Estimates from a network trained on simulations for known or invented materials (not first-principles results)

We ran ML-HSE06 on Mg₆MnO₈Sr in #123 and found that its estimated band gap is 2.9 eV.
When Ca₂Cu₃H₅O₂₀V₅ in #62 is calculated with ML-r2SCAN+rVV10 and HSE06, the static dielectric constant is 10.
We ran ML-LDA on MgN₁₂TiZr₈ in #12 and found that its shear modulus is 144 GPa.
We ran ML-r2SCAN+U on AgF₆NiY in #163 and found that its estimated band gap is 3.3 eV.
We ran ML-r2SCAN+rVV10 on Ca₅SnTe₆ in #12 and found that its hole mass is 1.5 m_e.
When a film of loellingite FeAs₂(010) on tetragonal AlInP₂(100) [zincblende (110)] is calculated with ML-r2SCAN+rVV10 with HSE06 band edges, the valence offset (film less substrate) is 0.0 eV.
When OSSrZn in #156 is calculated with ML-r2SCAN, the mean electron effective mass is 0.27 m_e.
When Sr7Cu8FeO16 in Fmm2 is calculated with ML-r2SCAN+U, the bulk modulus is 118 GPa.
When δ-NbN(100)/antifluorite Na₂Te(111) is calculated with ML-r2SCAN+rVV10 with HSE06 band edges (remark: this method failed a lab check), the electron barrier is 0.5 eV.
When a (101̄1)-oriented surface of B₂LaPt₆ in #166 is calculated with ML-r2SCAN, the adsorption energy of H by r2SCAN is -0.6 eV.
We ran an ML model of a dielectric-dependent hybrid + SOC on YInO3/PbZr0.5Ti0.5O3 on Ba0.5Sr0.5Zr0.5Ti0.5O3(001) (remark: this method failed a lab check) and found that its hole barrier from the first layer into the second is -0.8 eV.
We ran ML-HSE06 on C₁₀H₁₄Cl₂F₅As₃Ti in #15 and found that its estimated band gap is 3.3 eV.
We ran ML-r2SCAN+rVV10 on Cs6ZnAs2Te in R-3m and found that its formation energy is -0.7 eV/atom.
We ran ML-r2SCAN+rVV10 on GeVSe3 in P21/m and found that its plasma frequency is 1.3 eV.
We ran ML-r2SCAN on nickel in rhodium at 700 K and found that its free energy of segregation to grain boundaries is -0.2 eV.
We ran ML-r2SCAN+rVV10 with HSE06 band edges on Sc(0001) on MgWO4(010) (wolframite structure) and found that its electron barrier is 0.5 eV.
We ran ML-PBEsol on the (001) surface of CaBe2N2 in I4/mcm and found that its surface energy is 1.3 J/m2.
When amorphous Si43La35Al18Ta4 oxide is calculated with ML-r2SCAN (remark: a learned potential made the glass), the estimated gap with tail states is 4.4 eV.
We ran ML-r2SCAN on Cl₃CuSn in #161 and found that its electronic permittivity by r2SCAN is 4.4.
We ran ML-r2SCAN on a stack with Ge oxide between amorphous SiO₂ and amorphous HfO₂ (remark: a learned potential made the glass; this method failed a lab check; the HfO2 is largely crystalline) and found that its threshold shift is -0.06 V.
When Ni and Sn on each other's sites in Zr6Ni7Sn2 in P4/mmm (charge: 0) is calculated with ML-r2SCAN, the energy to exchange two nearby atoms is 1.3 eV.
We ran an ML model of the study of adsorption in HSE06 (starting from r2SCAN's structures) on a (0001)-oriented surface of InZn₄ in #147 and found that its adsorption energy of O by HSE06 is 0.9 eV.
We ran ML-r2SCAN+rVV10 with HSE06 band edges on a Se-for-I substitution (Se(I)) in I₃In in #148 (remark: further charges may be stable) and found that its transition level above valence band (0/-1) is 1.1 eV.
When AsGeInSi in #160 is calculated with ML-HSE06, the estimated band gap is 0.6 eV.